# Values estimated by a neural network

formula  method  remark  static dielectric constant
amorphous Si93Zr7 oxynitride with 25% N  ML-r2SCAN  a learned potential made the glass  5.56